Estimates, from a fitted model

For each compound: ML-estimated ε_0; ML-estimated thermal conductivity [W/(m K)]
Ca0.46Fe0.54O | 15.6 4.53
Ba2FeBiO5 | 22.5 1.80
Co6TeSe8 | 19.5 1.69
SrLi2TiFe6O13 | 21.5 3.14
H5CN3 | 4.95 3.04
CaMnS3 | 13.7 1.77
K2Sr4Nb2SiO8 | 13.6 1.57
Cu2O0.65N0.35 | 8.7 4.17
Si3Bi2O9 | 9.0 2.41
CoMnO6Pr2 | 18.1 2.59
Ba2InNbS0.002Mo0.018O6.06 | 30.8 3.76
Ba1.92Ca0.08CuGe2O7 | 9.3 2.76
CaLa2Zr3O10 [C222] | 26.7 1.66
RbMn3Tl3Cl9I | 11.6 0.476
Sr1.8Ba0.2AlNbO6 | 24.2 3.81
TaDyMn2O6 | 22.7 1.99
PbGeReO6 | 31.4 2.60
Ba2Sr3Nb4O15 | 56 1.29
Hf3ZrO8 | 21.4 4.71
Ba2Nd0.2Y0.8NbLa0.016O6.032 | 43.7 2.25
La0.79Y1.21O3 [Ia-3, No. 206] | 14.1 6.5
Sr2Mg2Ge2Rh2O11 | 10.4 2.71
CuH2 | 11.8 5.9
Y0.24Bi0.76VO4 | 32.2 1.49
SrZr(SiO3)3 [P-6c2, No. 188] | 7.9 2.71
AuTiNbO6 | 32.3 3.37
CaDyGaO4 | 12.8 3.93
Zn2ZrSiO6 | 15.3 2.97
PbTi0.49Hf0.51O3 | 376 1.81
MnZnY2O6 | 18.0 2.48
BaYb2Nb4Ge2O18 | 25.1 2.27
BaZrTi3O9 | 40.9 1.61